Estimated by a model fitted to DFT

compound; theory; remark; result
TmAu (111) grown on titanium nitride (100); surrogate r2SCAN+rVV10; -; work of separation (WoS) 1.67 J m⁻²
P21/c MoO2(10-1) on I4/mcm Nb5Ge3(101); surrogate r2SCAN+rVV10; -; work of separation (WoS) 2.95 J m⁻²
LiZn (100) grown on fcc cobalt (111); surrogate r2SCAN+rVV10; -; work of separation (WoS) 2.58 J m⁻²
Imma Zn2SnO4(100) [spinel (110)] on R-3c PrAlO3(10-14); surrogate r2SCAN+rVV10; -; work of separation (WoS) 1.78 J m⁻²
nickel monoaluminide (110) grown on tin monosulfide (100); surrogate r2SCAN+rVV10; this method failed a lab check: work of separation; work of separation (WoS) 0.86 J m⁻²
YAg (100) grown on niobium diselenide (0001); surrogate r2SCAN+rVV10; -; work of separation (WoS) 3.04 J m⁻²
cerium (111)/Sc-ended scandium diboride (11−21) (aluminium diboride structure); surrogate r2SCAN+rVV10; this method has passed no lab check, and failed one on pairs that react; interfacial cleavage energy 2.12 J m⁻²
trigonal silica (01-11) grown on manganese(II) fluoride (100); surrogate r2SCAN+rVV10; -; work of separation (WoS) 0.93 J m⁻²
HfMo₂ (100) grown on LaRu₂ (100); surrogate r2SCAN+rVV10; -; work of separation (WoS) 5.45 J m⁻²
lutetium phosphate (100) grown on strontium uranate (01-12); surrogate r2SCAN+rVV10; -; work of separation (WoS) 0.88 J m⁻²
P21/m NbSe3(001) on Fd-3m Ge(110); surrogate r2SCAN+rVV10; this method failed a lab check: work of separation; work of separation (WoS) 1.08 J m⁻²
Bi₂Al₄O₉ (010) grown on AlGaAs₂ (112) [zincblende (110)]; surrogate r2SCAN+rVV10; -; work of separation (WoS) 0.79 J m⁻²
rhodium monotelluride (10-10) grown on potassium hexafluorosilicate (110); surrogate r2SCAN+rVV10; this method failed a lab check: work of separation; work of separation (WoS) 0.21 J m⁻²
ruthenium dioxide (101) grown on InGaAs₂ (100) [zincblende (110)]; surrogate r2SCAN+rVV10; this method failed a lab check: work of separation; work of separation (WoS) 1.11 J m⁻²
P63/mmc Ti(0001) on P6/mmm YB2(10-10); surrogate r2SCAN+rVV10; -; work of separation (WoS) 5.74 J m⁻²
CuAl (11-2) grown on Sr₃P₂O₈ (01-15); surrogate r2SCAN+rVV10; this method failed a lab check: work of separation; work of separation (WoS) 1.08 J m⁻²
yttrium platinum antimonide (110) grown on CaIr₂P₂ (10-10); surrogate r2SCAN+rVV10; -; work of separation (WoS) 1.89 J m⁻²
indium (101)/calcium molybdate (001) (scheelite structure); surrogate r2SCAN+rVV10; this method failed a lab check: a work of adhesion's change between two substrates; interfacial cleavage energy 0.38 J m⁻²
YPt₂ (110) grown on LaCuO₃ (11-20); surrogate r2SCAN+rVV10; -; work of separation (WoS) 3.81 J m⁻²
indium antimonide (111)A grown on gallium(II) sulfide (0001); surrogate r2SCAN+rVV10; -; work of separation (WoS) 0.25 J m⁻²
tellurium (10-10) grown on Cu₂HgSiTe₄ (110); surrogate r2SCAN+rVV10; -; work of separation (WoS) 0.4 J m⁻²
red lead (100) grown on calcium fluoride (110); surrogate r2SCAN+rVV10; -; work of separation (WoS) 0.67 J m⁻²
AuSn (0001) grown on potassium phosphide (0001); surrogate r2SCAN+rVV10; this method failed a lab check: work of separation; work of separation (WoS) 1.55 J m⁻²
Ti₅Se₄ (110) grown on calcium oxide (100); surrogate r2SCAN+rVV10; this method failed a lab check: work of separation; work of separation (WoS) 0.96 J m⁻²
bismuth indate (100) grown on InGaP₂ (100) [zincblende (110)]; surrogate r2SCAN+rVV10; -; work of separation (WoS) 1.36 J m⁻²
strontium titanate (110) grown on bismuth sulfide (100); surrogate r2SCAN+rVV10; -; work of separation (WoS) 0.66 J m⁻²
tin (100)/indium oxide (11−20) (corundum structure); surrogate r2SCAN+rVV10; this method failed a lab check: a work of adhesion's change between two substrates; interfacial cleavage energy 0.92 J m⁻²
Ti₂InN (0001) grown on HoTl (111); surrogate r2SCAN+rVV10; -; work of separation (WoS) 3.02 J m⁻²
iron monostannide (10-10) grown on TiW (100) [bcc (100)]; surrogate r2SCAN+rVV10; -; work of separation (WoS) 3.22 J m⁻²
dicobalt boride (101) grown on tantalum nitride (10-10) [P-6m2]; surrogate r2SCAN+rVV10; -; work of separation (WoS) 2.24 J m⁻²
thorium silicate (110) grown on lanthanum phosphide (100); surrogate r2SCAN+rVV10; -; work of separation (WoS) 0.76 J m⁻²
barium hydride iodide (001) grown on Ba₂ZnAs₂ (010); surrogate r2SCAN+rVV10; -; work of separation (WoS) 0.31 J m⁻²